This document contains no calculations or measurements, only machine-learned estimates of what each named method would give. Some random noise has been added.

The relaxed interfacial work of separation for an interface holding 0.50 ML of carbon between potassium(110) and titanium nitride (110) (rock salt structure) (remark: not checked against measurements), according to surrogate r²SCAN, is 0.9 J/m².
Surrogate r²SCAN predicts the interface segregation energy (referenced to the dopant inside the semiconductor, negative if the best interface site attracts it) for the boron interstitial in the interfacial region of amorphous SiₓGe₁₋ₓO₂ (x = 0.7)/silicon(001) (remark: an idealized interface; a learned potential made the glass) to be about -3.36 eV.
The surrogate HSE06 result for the binding energy for neutral defects (energy released on pairing) of Hf on Si's site next to In on Si's site in diamond cubic Si (Fd-3m) is about 1.0 eV.
We consider iridium(111) deposited over 0.44 ML of nitrogen on zinc oxide (101̄0) (wurtzite structure) (remark: this method failed a lab check: a work of adhesion's change between two substrates), for which the surrogate r2SCAN+rVV10 relaxed separation energy per unit area is 0.88 J/m².
Here the segregation energy per dopant atom for an interface between scandium and silicon(001) containing indium occupying one Si site (remark: an idealized interface) is given by surrogate r²SCAN as -1.58 eV.
This section concerns CuAu(101) bonded to tantalum nitride (110) (rock salt structure) with an amount of phosphorus equivalent to 0.92 ML in between (remark: not checked against measurements), whose film-substrate work of separation (including relaxation, with the impurity remaining on the surface where it is more stable) in surrogate r²SCAN is 1.00 J/m².
If you need the relaxed work of adhesion for gallium oxide (100) (β-gallia structure) coated with silver(001), with zirconium impurities at 5.7e14 cm⁻² at the boundary (remark: this method failed a lab check: a work of adhesion's change between two substrates), surrogate r2SCAN+rVV10 gives 1.8 J/m².
For antimony(0001) in contact with Re-terminated rhenium diboride (0001) (rhenium diboride structure) across an interface containing nitrogen at 1.57 monolayer coverage (remark: this method has passed no lab check, and failed one on pairs that react), surrogate r2SCAN+rVV10 gives the work of separation after relaxation as about 0.62 J/m².
Using surrogate HSE06, we find that the binding energy (positive if they attract) (between neutral defects) for N_O–S_O in bixbyite In₂O₃ (Ia3̄) is -0.04 eV.
Using surrogate HSE06, we find that the pairing energy for neutral pair from neutral constituents (positive if bound) for an O dopant on a S site neighboring Au at an interstitial site in 2H-tungsten disulfide (P6_3/mmc) is 0.5 eV.
In surrogate r²SCAN, the interface segregation energy associated with an extra nickel atom between lattice sites in the interfacial region of pentatitanium trisilicide/germanium(110) (remark: an idealized interface) is about -2.5 eV.
